Properties predicted by machine learning

When tetragonal Pd6Ag3VAl22 (P4/mmm) is calculated with ML-DFT (r2SCAN), the spectral width of the indefinite-permittivity range is 0.000 eV. When orthorhombic Ni2Cr6Al3B16 (Amm2) is calculated with ML-DFT (r2SCAN), the interband contribution to ε2 at 1.5 eV is 25.3. When cubic Ag3FeLi3Sb5 (F-43m) is calculated with ML-DFT (r2SCAN), the C_abs/V of a small sphere in water (400–700 nm) is 18.1 μm²/μm³. We ran ML-DFT (r2SCAN) on monoclinic Ni3Mg3Ge3P2N6 (Cc) and found that its position of the strongest infrared absorption band is 658 cm-1. We ran ML-DFT (r2SCAN) on LaZn5Ir7 (Cccm) and found that its interband contribution to ε2 at 3 eV is 14.3. When CrSnPd14 (P4/mmm) is calculated with ML-DFT (r2SCAN), the ρ0λ along the best axis is 9.4 ×10⁻¹⁶ Ω m². When tetragonal Sn4Ag3In3V3O18 (I4mm) is calculated with ML-DFT (r2SCAN), the stiffness coefficient c13 is 110 GPa. We ran ML-r2SCAN+U and HSE06 on tetragonal NiNbGeO6 (P4_2nm) and found that its largest shear piezoelectric strain coefficient is 9.2 pC/N.